Rough figures, taken from calculations and perturbed at random

Task: estimate the approximate HSE06 result for a Hf–vacancy defect pair (Hf$_{Al}$–V$_{N}$) in Al1 N1 (remark: Hf_Al–v_N(+4) may not be converged; at or just beyond a band edge in HSE06).
Answer: transition level above valence band (+4/+3) -0.08 eV

Q: What does approximate HSE06 give for a Ti–Y defect pair (Ti$_{Hf}$–Y$_{Hf}$) in m-HfO$_{2}$?
A: The transition level below conduction band (-2/-3) is 0.4 eV.

Task: estimate the approximate HSE06 result for F on C's site next to N on C's site in 4H-SiC (P63mc).
Answer: binding energy (positive if they attract) (F_C(+1) + N_C(+1) → F_C–N_C(+2)) -0.41 eV

Task: estimate the approximate HSE06 result for a Sc–vacancy defect pair (Sc$_{Hf}$–V$_{O}$) in Hf1 O4 Zr1 (Pc, No. 7) (atomically ordered alloy).
Answer: transition level above valence band (0/-1) 4.39 eV

Task: estimate the approximate HSE06 result for migration of the Cr interstitial in Si (q=+1, unpaired electrons: 5).
Answer: migration barrier (in all three dimensions) 0.48 eV

Task: estimate the approximate r2SCAN result for Br migration by the interstitial mechanism in BN (P63/mmc) (hexagonal, charge +1).
Answer: migration barrier (within the (0 0 1) plane) 0.11 eV

Q: What does approximate HSE06 give for an Al–Ca defect pair (Al$_{Y}$–Ca$_{Y}$) in bixbyite Y$_{2}$O$_{3}$ (remark: the host may rearrange around Al_Y–Ca_Y(+1))?
A: The transition level below conduction band (+1/0) is 4.74 eV.

Q: What does approximate HSE06 give for a C–Fe defect pair (C$_{N}$–Fe$_{Ga}$) in Ga1 N1?
A: The binding energy (positive if they attract) (C_N(0) + Fe_Ga(0) → C_N–Fe_Ga(0)) is 0.64 eV.

Task: estimate the approximate r2SCAN result for migration of the Ga interstitial in bixbyite In$_{2}$O$_{3}$ (Ia$\bar{3}$, No. 206) (q=+3).
Answer: migration barrier (in all three dimensions) 0.37 eV

Task: estimate the approximate r2SCAN result for Ta-vacancy-assisted migration of Ta-site Re in bcc Ta (Im$\bar{3}$m, No. 229).
Answer: migration barrier (in all three dimensions) 2.46 eV

Task: estimate the approximate HSE06 result for a Ca–Mg defect pair (Ca$_{Al}$–Mg$_{Al}$) in sapphire (Al$_{2}$O$_{3}$).
Answer: binding energy (positive if they attract) (between neutral defects) 1.19 eV

Task: estimate the approximate HSE06 result for a Mg–Sn defect pair (Mg$_{Si}$–Sn$_{Si}$) in alpha-quartz SiO$_{2}$ (P3$_{2}$21, No. 154).
Answer: binding energy (positive if they attract) (Mg_Si(-1) + Sn_Si(0) → Mg_Si–Sn_Si(-1)) 0.6 eV

Q: What does approximate HSE06 give for a Ga–Si defect pair (Ga$_{Sb}$–Si$_{Sb}$) in Ga1 Sb1?
A: The binding energy (positive if they attract) (Ga_Sb(-2) + Si_Sb(-1) → Ga_Sb–Si_Sb(-3)) is -0.25 eV.

Task: estimate the approximate r2SCAN result for Ti-vacancy-assisted migration of Ti-site Mo in hcp Ti (P6$_{3}$/mmc, No. 194).
Answer: migration barrier (in all three dimensions) 0.11 eV

Task: estimate the approximate HSE06 result for Ge on Zr's site next to Mg on Zr's site in monoclinic ZrO2 (P21/c).
Answer: binding energy (positive if they attract) (Ge_Zr(0) + Mg_Zr(-2) → Ge_Zr–Mg_Zr(-2)) 0.08 eV

Task: estimate the approximate HSE06 result for an As–P defect pair (As$_{C}$–P$_{C}$) in cubic diamond (C) (remark: As_C–P_C(0) has rearranged away from the named sites; the host may rearrange around As_C–P_C(0)).
Answer: binding energy (positive if they attract) (As_C(0) + P_C(0) → As_C–P_C(0)) 1.42 eV